Estimated by a model fitted to DFT

| compound | functional | work of separation (WoS) [J/m²] |
|---|---|---|
| orthorhombic YSi(010) on CsCl-type NdCd(110) | surrogate r2SCAN+rVV10 | 1.7 |